Machine-learning estimates, not calculations

Crystal & Symmetry & Case & Functional & Remark & Result \\
\hline
α-quartz SiO2 & P3221 & nearest-neighbor pair of a V_O vacancy and Re in place of one Si atom & ML-predicted HSE06 & - & complex binding energy for total charge 0 1.27 eV \\
diamond cubic Si & Fd-3m & one Ag atom in place of a host Si atom and the O interstitial side by side & surrogate HSE06 & - & binding energy evaluated at the conduction band's bottom 0.48 eV \\
monoclinic ZrO2 & - & Ga_Zr-O_i pair & ML-predicted HSE06 & - & reaction energy gain for Ga_Zr(-1) + O_i(+2) → Ga_Zr–O_i(+1) 1.36 eV \\
wurtzite ZnO & - & complex of F in place of one O atom and a La atom occupying a Zn site & ML-predicted HSE06 & shallow levels aren't counted & transition level above valence band (+2/0) 2.5 eV \\
wurtzite aluminum nitride & P63mc & complex of vanadium in an interstitial position and gallium substituting for aluminum & estimated HSE & shallow levels aren't counted & (2+/+) defect level above the top of the valence band 2.73 eV \\
wurtzite BeO & P63mc & single Fe atom replacing Be in the first coordination shell of one Zr atom in place of a host Be atom & estimated HSE06 & shallow levels aren't counted & ε(+2/+1) above the valence band maximum 5.47 eV \\
rutile GeO2 & - & substitutional Mg on the Ge site and substitutional Cl on the O site side by side & surrogate HSE06 & - & defect-pair binding energy for Cl_O(+1) + Mg_Ge(-1) → Cl_O–Mg_Ge(0) 1.09 eV \\
wurtzite GaN & - & C_N-Sr_Ga pair & ML-predicted HSE06 & shallow levels aren't counted & CBM-referenced depth of ε(+2/0) 2.37 eV \\
zinc-blende GaSb & F-43m & nearest-neighbour configuration of one Si atom in place of a host Sb atom and the C_Ga substitutional defect & surrogate HSE06 & - & energy lowering upon pairing, C_Ga(+1) + Si_Sb(-1) → C_Ga–Si_Sb(0) 0.36 eV \\
zircon-type HfSiO4 & - & As on Si's site next to Ge on Hf's site & ML-predicted HSE06 & - & binding energy (Fermi level at the valence band's top) -0.13 eV \\
orthorhombic Si2N2O & - & Ag_Si-Zr_Si complex & surrogate HSE06 & - & binding energy (positive if they attract) (Fermi level at mid-gap) 0.4 eV \\
SiGe, ordered as zinc blende (the real alloy is random) & - & first-neighbour pair formed by the P_Si substitutional defect and the F-on-Ge substitution & surrogate HSE06 & shallow levels aren't counted & (+2/+1) level measured from the valence band maximum 0.43 eV \\
cubic BN & - & interstitial Br [-1] & ML-estimated r2SCAN & - & migration enthalpy 2.57 eV \\
Cu2O & Pn-3m & Br on interstitial sites carrying total charge +3, cuprite & ML-estimated HSE06 & - & migration barrier 0.95 eV \\
monoclinic HfO2 & - & silicon atom occupying an oxygen site paired with a Cr_i interstitial & ML-predicted HSE06 & - & binding energy (positive if they attract) (between neutral defects) 2.5 eV \\
ZnS & - & Pt on interstitial sites, q = 0, zinc-blende & ML-HSE06 & - & migration barrier 0.88 eV \\